Output of a DFT surrogate for known or invented materials.

the YZn(111)/ZrCl2(0001) interface was studied in ML-r²SCAN+rVV10 with HSE06 band edges (remark: this method failed a lab check), where its electron barrier height equals 0.42 eV. Within ML-r²SCAN+rVV10 with HSE06 band edges, the V2AlC(0001)/CaMg2N2(10-11) interface, fit 4 (remark: this method failed a lab check) is found to have an electron barrier height of 1.51 eV. Within ML-r²SCAN+rVV10 with HSE06 band edges, P63/mmc Os(10-10) on F-43m GaN(110) (remark: this method failed a lab check) is found to have an electron barrier height of 1.05 eV. Within ML-r²SCAN+rVV10 with HSE06 band edges, the Nb(100)/Na3Sb(10-11) interface (remark: this method failed a lab check) is found to have an electron barrier height of -0.35 eV.